Values estimated by a neural network for real and hypothetical materials:

Compound; Space group; Functional; Remark; Result
AsCu3GeLa; F-43m; ML-r2SCAN; -; Drude plasma frequency 4.36 eV
R-3m Y2C(0001) on Pmn21 Cu2ZnSiS4(110); -; ML-r²SCAN+rVV10; this method failed a lab check; work of separation W_sep 1.85 J/m^2